ML-r2SCAN+D3 gives Ga24Te76 glass (remark: a learned potential made the glass) an estimated band gap excluding tail states of 0.98 eV.

ML-HSE06 gives Ge0.62Sr0.38O0.932N0.459 glass (remark: a learned potential made the glass) an estimated band gap including tail states of 3.51 eV.

ML-r2SCAN predicts that amorphous Si37Y34Ti29 oxide (remark: a learned potential made the glass) has an estimated band gap including tail states of 3.35 eV.

ML-HSE06 predicts that Si0.55La0.34Ti0.11O0.973N0.571 glass (remark: a learned potential made the glass) has an estimated band gap including tail states of 3.53 eV.